Machine-learning estimates, not calculations

[estimated HSE06] corundum (Al2O3), 1NN complex of the Cu interstitial with an interstitial H atom: neutral complex dissociation energy = 4.07 eV
[ML-estimated HSE06] β-Ga2O3, nearest-neighbor pair of titanium substituting for gallium and a Ti_Ga substitution: binding energy associated with Ti_Ga(0) + Ti_Ga(0) → Ti_Ga–Ti_Ga(0) = 0 eV
[surrogate HSE06] ZrSiO4 (I41/amd), B_Zr-Na_i complex: neutral-state association energy = 6.57 eV
[estimated HSE06] polar orthorhombic HfO2, La on Hf's site next to interstitial Mn: fixed-charge binding energy (q = +3) = 1.02 eV
[ML-estimated HSE06] crystalline InGaZnO4, with Ga and Zn ordered in rows, interstitial H atom and substitutional Mg on the Ga site on neighbouring sites (remark: shallow levels aren't counted): thermodynamic charge transition level (+1/0) from the valence band = 0.07 eV
[ML-HSE06] α-quartz SiO2, nearest-neighbor pair of a Na atom at an interstitial site and substitutional Se on the O sublattice: binding energy (positive if they attract) (Se_O(+2) + Na_i(+1) → Se_O–Na_i(+3)) = -1.61 eV
[ML-predicted HSE06] wurtzite GaN (P63mc), K_Ga-La_Ga complex: binding energy at E_F = mid-gap = 0.19 eV
[surrogate HSE06] w-AlN, Nb at a site normally held by Al adjacent to Cl at an interstitial site (remark: shallow levels aren't counted): transition level above valence band (+2/+1) = 1.93 eV
[ML-estimated HSE06] zinc-blende GaAs, Cl at an As site next to Si replacing an As atom: binding energy in the neutral charge state = 1.37 eV
[estimated HSE06] ZrO2 (P42/nmc), Sn interstitial [+4], tetragonal: energy barrier for diffusion (excluding formation) = 2.61 eV
[ML-HSE06] beta-Si3N4 (P63/m), one Mn atom in place of a host Si atom and a single Hf atom replacing Si on neighbouring sites: charge-neutral pair binding energy = 0.27 eV
[surrogate r2SCAN] cuprite Cu2O, B_i carrying total charge -1: diffusion barrier = 1.19 eV
[ML-r2SCAN] ZnS, interstitially diffusing Zr with charge +2, zinc-blende: migration enthalpy = 1.22 eV
[ML-HSE06] 4H-SiC, complex of Sc at a Si site and Se substituting for Si: E_B (neutral) = 2.42 eV
[ML-predicted HSE06] bixbyite Sc2O3, C_O substitutional defect as a nearest neighbour of Mg at a site normally held by Sc: neutral complex dissociation energy = 3.03 eV
[estimated HSE06] orthorhombic Si2N2O, one Mn atom in an interstitial position immediately neighbouring the Cl-on-O substitution (remark: shallow levels aren't counted): E(0/-1) − E_VBM = 4.86 eV
[surrogate r2SCAN] ZnSe (F-43m), I migration by the interstitial mechanism, zinc-blende, charge +3: rate-limiting migration barrier = 1.09 eV
[ML-estimated r2SCAN] LiTaO3 (R3c), interstitial Au in charge state +1, rhombohedral: activation energy for migration = 1.21 eV
[ML-estimated HSE06] MgO (Fm-3m), S_O-Sc_Mg pair: binding energy for S_O(+2) + Sc_Mg(+1) → S_O–Sc_Mg(+3) = -0.88 eV
[ML-estimated HSE06] garnet Y3Al5O12, S(i) with charge -2: long-range migration barrier = 1.13 eV
[surrogate HSE06] tetragonal GeO2, Mg_Ge-Cl_i complex (remark: shallow levels aren't counted): +2/+1 level below the conduction band minimum = 3.47 eV
[surrogate HSE06] bulk 2H-WSe2, F substituting for Se directly beside Ti at a site normally held by W: binding energy (positive if they attract) (F_Se(+1) + Ti_W(-2) → F_Se–Ti_W(-1)) = 1.65 eV
[ML-HSE06] rhombohedral LaAlO3, B substituting for La paired with F replacing an O atom (remark: shallow levels aren't counted): transition level above valence band (+3/+2) = 0.15 eV
[estimated HSE06] C (Fd-3m), complex of Sn replacing a C atom and interstitial F (remark: shallow levels aren't counted): transition level above valence band (0/-1) = 1 eV